Estimates, from a fitted model

# ML-estimated Debye θ [K]; ML-estimated thermal conductivity [W/(m K)]
LaCaSi$_{3}$: 378 17.5
GeH$_{3}$: 222 6.4
Pd$_{0.8}$Rh$_{0.2}$: 302 61
TiCoP: 617 11.1
LaNi$_{4}$P$_{12}$: 540 7.9
Bi$_{0.1}$Cr$_{1.9}$TiTe$_{4}$: 220 1.24
MnTi4H12O8: 511 3.05
BaAl$_{0.32}$Ga$_{0.68}$Ge: 265 7.7